{"formula": "tetragonal ordered Zn0.5Hg0.5SiP2", "sg": "I-4, tetragonal", "xc": "ML-r2SCANh", "ion-clamped dielectric constant": 10.0}
{"formula": "orthorhombic TlAgS", "sg": "Pnma, orthorhombic", "xc": "ML-r²SCAN", "ion-clamped dielectric constant": 10.7}
{"formula": "rhombohedral Sr3HoTa6As3O27", "sg": "R3, rhombohedral", "xc": "ML-r²SCAN", "ion-clamped dielectric constant": 4.10}
{"formula": "orthorhombic Cs3Au2F", "sg": "Cmcm, orthorhombic", "xc": "ML-r²SCAN", "ion-clamped dielectric constant": 4.40}
{"formula": "orthorhombic Na6Sr4WGeO12", "sg": "F222, orthorhombic", "xc": "ML-r²SCAN", "r2SCAN electronic dielectric constant": 3.20}
{"formula": "LaSbS3", "sg": "P21/m", "xc": "ML-r2SCANh", "ion-clamped dielectric constant": 9.0}
{"formula": "PbSn3Nb4O12F4", "sg": "P1", "xc": "ML-HSE06", "ion-clamped dielectric constant": 4.60}
{"formula": "monoclinic Na2PSe2S", "sg": "C2/m, monoclinic", "xc": "ML-r²SCAN", "r2SCAN electronic dielectric constant": 4.28}